NaCl (100) [Fm$\bar{3}$m]/ZnGa$_{2}$O$_{4}$ (100) [Fd$\bar{3}$m] interface by ML-r²SCAN+rVV10 with HSE06 band edges => conduction band discontinuity ΔE$_{c}$ (positive if higher in NaCl) 2.4 eV
ScPtSb (110) [F$\bar{4}$3m]/SiO$_{2}$ (01$\bar{1}$1) [P3$_{2}$21] interface by ML-r²SCAN+rVV10 with HSE06 band edges => conduction band discontinuity ΔE$_{c}$ (positive if higher in ScPtSb) -2.3 eV
Fm-3m AgBr(100) on F-43m GaP(100) by ML-r²SCAN+rVV10 with HSE06 band edges => conduction band discontinuity ΔE$_{c}$ (positive if higher in AgBr) -0.9 eV
BaSb$_{2}$O$_{6}$ (10$\bar{1}$2) [P$\bar{3}$1m]/Ar (100) [Fm$\bar{3}$m] interface by ML-r²SCAN+rVV10 with HSE06 band edges => conduction band discontinuity ΔE$_{c}$ (positive if higher in BaSb$_{2}$O$_{6}$) -3.1 eV